A fitted model's guesses for real and hypothetical materials.

When Si3H4FeO5 in Pc is calculated with ML-r2SCAN+U+rVV10, the B is 23 GPa.
We ran ML-r2SCAN+rVV10 shifted to the HSE06 gap on cubic La2MgO4 in Fd-3m and found that its α at 589 nm (direct transitions only) is 0.0 per μm.